At the ML-r2SCAN+rVV10 level, amorphous Mg70Zr19Ni11 oxide (remark: a learned potential made the glass) shows a formation energy per atom (E_form) of -2.97 eV/atom.
At the ML-HSE06 + spin-orbit coupling level, Al0.75Ga0.25N/In0.0625Al0.375Ga0.5625N on Al0.6875Ga0.3125N(10−10) (remark: this method failed a lab check) shows a valence band offset of Al0.75Ga0.25N with respect to In0.0625Al0.375Ga0.5625N of -0.48 eV.
According to ML-r2SCAN+rVV10, Au2F8Mg (space group I4_1/amd, #141) has an electron band mass of 1.76 m_e.
At the ML-DFT-r2SCAN level, glassy Na49Nb32P19 (at.%) (remark: a learned potential made the glass) shows a ρ of 3.49 g/cc.
According to ML-DFT-r2SCAN, Tc3Ni on an a-HfSiO4 substrate (remark: a learned potential made the glass) has an unrelaxed interfacial separation energy per unit area of 1.36 J/m^2.
According to ML-r2SCAN with HSE06 band edges, MoIr on 6H-SiC(000-1) (remark: this method failed a lab check) has an electron barrier height of 0.92 eV.
According to ML-DFT-r2SCAN, InO8V2Y (space group I-4m2, #119) has an effective mass of holes of 3.7 m_e.
According to ML-DFT-r2SCAN, Pt5Ga3 on top of In2AsP(001) has an interfacial energy γ of 0.55 J/m^2.
At the ML-DFT-r2SCAN level, the (001) surface of V2AlAu (space group P4/nmm) shows a γ_surf of 1.14 J/m^2.
At the ML-r2SCAN+rVV10 with HSE06 band edges level, monolayer MoS2 on WSi2(110) (remark: this method failed a lab check) shows an electron barrier height of 0.50 eV.
According to ML-HSE06 + spin-orbit coupling, the junction between Ge0.125Si0.875 and Ge0.25Si0.75 on Si(001) (remark: this method failed a lab check) has a conduction band offset of Si0.75Ge0.25 with respect to Si0.875Ge0.125 of 0.04 eV.
According to ML-HSEsol, Cd3Mg8SnTe12 (space group P1, #1) has an estimated band gap Eg of 1.70 eV.
At the ML-DFT-r2SCAN level, Ce3Cu2Pb3Pd (space group C2/c, #15) shows an estimated band gap Eg of 0.00 eV.
At the ML-DFT-r2SCAN level, Cu3F18IrPu2 (space group Cmm2, #35) shows a r2SCAN-BTE orientationally averaged lattice thermal conductivity at 300 K in the isotopically pure limit of 1.46 W m-1 K-1.
At the ML-DFT-r2SCAN level, amorphous SiO2/HfO2 with a mixed-oxide dipole layer (75% Pr, 25% Be) (remark: a learned potential made the glass; this method failed a lab check; the HfO2 is largely crystalline) shows a Vt shift of -0.487 V.
According to ML-DFT-r2SCAN, Ru3Mg on an a-Al2O3 substrate (remark: a learned potential made the glass) has an unrelaxed interfacial separation energy per unit area of 2.00 J/m^2.
At the ML model of a dielectric-dependent hybrid + spin-orbit coupling level, the junction between β-Ga2O3 and β-Ga0.5Al1.5O3 on β-Al0.25In0.25Ga1.5O3(001) (remark: this method failed a lab check) shows a conduction band offset of β-Al1.5Ga0.5O3 with respect to β-Ga2O3 of 1.23 eV.
At the ML-DFT-r2SCAN level, Ca3Al3SbTi2O14 (space group P321) shows a high-frequency dielectric constant of 3.57.
According to ML-DFT-r2SCAN, Al2O3–SrO–SiO2 glass (47.1 mol% Al2O3, 33.8 mol% SrO, 19.1 mol% SiO2) (remark: a learned potential made the glass) has a formation energy per atom (ΔEf) of -3.18 eV/atom.
At the ML-r2SCAN+rVV10 level, the (001) surface of Ra2SiTe2Se2 (space group P21/m) (from the bulk band edges) shows an E_vac − E_VBM of 4.00 eV.
According to ML-DFT-r2SCAN, a neutral missing nitrogen atom in N16Ra7S4Ti7 (space group Ibca, #73) (under nitrogen-rich conditions) has an E_f of 0.07 eV.
At the ML-r2SCAN with hybrid band edges level, an a-Ni0.6Al0.4O0.73N0.31/4H-SiC gate stack (remark: a learned potential made the glass; this method failed a lab check) shows a conduction band offset (Ni0.6Al0.4O0.73N0.31 minus 4H-SiC) of -0.01 eV.
According to ML-DFT-HSE06, a missing cesium atom in Cs2PbS2 (space group P-1, #2) (remark: further charges may be stable) has an E(0/-1) - E_VBM of 0.52 eV.
At the ML-DFT-r2SCAN level, SrO–Al2O3–SiO2 glass (50.9 mol% SrO, 24.2 mol% Al2O3, 24.8 mol% SiO2) (remark: a learned potential made the glass) shows a formation energy per atom (ΔEf) of -3.18 eV/atom.